Estimated by a model fitted to DFT

diamond cubic Si in Fd-3m, interstitial F next to interstitial H
functional: estimated DFT-HSE06
binding energy Eb (isolated defects minus complex) for EF = Ev + Eg/2: 1.12 eV